Output of a DFT surrogate for possibly hypothetical materials (not first-principles results).

formula; symmetry; method; remark; top zone-centre optical mode [cm-1]
monoclinic ordered Sc2Mo0.5W0.5SeS2; Cc; ML-DFT-r2SCAN; without LO-TO splitting; 364
rhombohedral BiLaSe3; R3m; ML-r2SCAN+rVV10; without LO-TO splitting; 182
LaGaO3; P63/mmc; ML-DFT-r2SCAN; without LO-TO splitting; 714
rhombohedral V11Ti11C20N20; R-3; ML-DFT-r2SCAN; without LO-TO splitting; 1362
GeBrF; R3; ML-DFT-r2SCAN; without LO-TO splitting; 410
monoclinic FeBaO4; P21/c; ML-DFT-r2SCAN; without LO-TO splitting; 909
Ca2HfSnO6; P-6m2; ML-DFT-r2SCAN; without LO-TO splitting; 749
orthorhombic CdZn4TeSe7S3; Pmm2; ML-r2SCAN+rVV10; without LO-TO splitting; 350
triclinic FeV3Sb2P6O24; P1; ML-r2SCAN+U; without LO-TO splitting; 1229
tetragonal NiErBC; P4/nmm; ML-DFT-r2SCAN; without LO-TO splitting; 1212
monoclinic Ti2Gd3NaSb2O14; C2/m; ML-r2SCAN+U; without LO-TO splitting; 823
tetragonal PtK3H5; P4/mbm; ML-DFT-r2SCAN; without LO-TO splitting; 2104
orthorhombic Sr3P4Pd4F24; Fddd; ML-DFT-r2SCAN; without LO-TO splitting; 913
rhombohedral Ga4ZnMnS8; R-3; ML-r2SCANh; without LO-TO splitting; 401
orthorhombic Au2Pd9Cu8Ga2; Pmmn; ML-DFT-r2SCAN; without LO-TO splitting; 244
orthorhombic UMnO4; Imma; ML-DFT-r2SCAN; without LO-TO splitting; 699